Estimated by a model fitted to DFT

Calculations on Li at an interstitial site complexed with Ag on a lattice site in diamond cubic silicon with ML-estimated HSE06 (remark: shallow levels aren't counted) yield an Ec − ε(-/0) of 0.37 eV.
With surrogate HSE06, we obtain for a vacancy of O next to interstitial K in theta-Al2O3 (C2/m) a binding energy of the complex ((V_O–Kᵢ)⁺ from V_O⁰ + Kᵢ⁺, energy cost of separating the pair) of 0.56 eV.